A fitted model's guesses for known or invented materials.

| crystal | space group | system | theory | remark | result |
|---|---|---|---|---|---|
| Mo6Pd3Pt2Au3 | Cmcm | neutral Pt vacancy (V(Pt)), Pt-rich | ML-r²SCAN | - | E_form 2.54 eV |
| hexagonal MoC(10-10)/tetragonal Cu2WS4(001) contact | - | - | ML-r²SCAN+rVV10 with HSE06 band edges | this method failed a lab check | n-type Schottky barrier 1.06 eV |
| Sc2Al3Si | Pmm2 | - | ML-r²SCAN | - | formation energy from the elements -0.49 eV/atom |
| monolayer Bi2Se3/As(01-12) | - | - | ML-r²SCAN+rVV10 with HSE06 band edges | this method failed a lab check | n-type Schottky barrier -0.67 eV |